Output of a DFT surrogate for materials that may not exist (not first-principles results).

With ML-r2SCAN with HSE06's shift, we obtain for amorphous Ti39Nb27Si21Zr13 oxide (remark: a learned potential made the glass; this method failed a lab check) an estimated Tauc gap of 4.25 eV.